Estimates, from a fitted model

Each compound, then its ML-estimated lattice constant c [Angstrom]
hexagonal CaBe$_3$O$_4$ (P$\bar{6}$2c) 7.0
R-3c Sc0.52Cr1.48O3 14.2
trigonal Gd$_2$H$_2$C (P$\bar{3}$m1) 6.8
tetragonal Ce$_5$In$_3$ (I4/mcm) 7.7
trigonal Ba$_{1.802}$Bi$_{0.01}$H$_{2.618}$Br (P$\bar{3}$m1) 7.7
rhombohedral Mg$_2$LaSbO$_6$ (R3) 15.2
I-42m Ag2SrGeSe4 8.3
R-3c Fe0.01Cr1.99O3 15.1
hexagonal GeInTi (P6$_3$mc) 6.6
hexagonal Cs$_3$Si$_2$InSe$_7$ (P6$_3$/mcm) 12.0
tetragonal Ce$_3$B$_{10}$Ni$_{29}$Si$_4$ (P4/nmm) 6.6
tetragonal BaGaLiN$_2$ (I4/mmm) 9.4
hexagonal As$_3$NiInS$_7$ (P6$_3$) 11.7
P63/mcm La3TiSn5 7.3
I-42m CoCu2GeSe4 10.8
P63/mmc GdIn2 7.0
tetragonal RuClF$_4$ (I4) 7.8
rhombohedral Ga$_2$FePO$_6$ (R3) 11.0
tetragonal Yb$_8$Sn$_3$Sb$_5$ (I4/mmm) 9.3
I4/mmm SrCo1.8Fe0.2As2 12.8
hexagonal CsYRb$_3$ (P6$_3$/mmc) 13.4
hexagonal Tm$_3$Mn$_3$Al$_2$Si (P$\bar{6}$2m) 4.58
rhombohedral Mn$_3$EuTa$_3$O$_{12}$ (R$\bar{3}$m) 14.1
P6/mmm Rb2Mn3C12O18 8.5
hexagonal Ge$_{0.91}$Mo$_2$C$_{0.4}$O$_{0.6}$ (P6$_3$/mmc) 8.6
P-62m Dy6FeBi2 4.64
hexagonal W$_{0.9}$Mo$_{0.1}$Se$_{1.96}$Te$_{0.02}$ (P6$_3$/mmc) 16.8
hexagonal KBaSb (P$\bar{6}$2m) 6.3
tetragonal CdFe$_{13.85}$Lu$_2$Ru$_{0.15}$ (P4$_2$/mnm) 5.2
tetragonal V$_5$BSb$_2$ (I4/mcm) 6.4
rhombohedral NaV$_{0.45}$Fe$_{1.55}$PS$_2$O$_{12}$ (R$\bar{3}$c) 16.7
P4/mcc KVN8O8 10.4